At the ML-r2SCAN+rVV10 level, the interface between Be(0001) and lithium niobate-structured LiTaO3(10−10) shows a film–substrate separation of 1.7 angstrom.
According to ML-r2SCAN meta-GGA, K4Sb in I4/m, No. 87 has an elastic stiffness constant C12 of 4 GPa.
According to ML-r2SCAN meta-GGA, HfNi6Au in P4/mmm has a reflectance at a wavelength of 550 nm of 62 %.
At the ML-r2SCAN meta-GGA level, ordered CoGa0.8Al0.2 in P4/mmm, No. 123 shows an absorptive part of the interband relative permittivity at 2 eV of 16.